Surrogate-model predictions

{"compound": "ferroelectric orthorhombic ZrO2 (110) with an orthorhombic Ag2BaSnSe4 (001) overlayer", "method": "ML-estimated r2SCAN+rVV10", "interfacial work of separation [J m⁻²]": 0.75}
{"compound": "rock-salt NdTe (100) with a cubic CoSi (110) overlayer", "method": "ML-estimated r2SCAN+rVV10", "interfacial work of separation [J m⁻²]": 1.72}